Task: estimate the ML-r2SCAN+rVV10 result for Ag(001) on Zr-ended Zr2SnC(0001) (211 MAX structure) (remark: this method failed a lab check).
Answer: work of separation 3.1 J/m²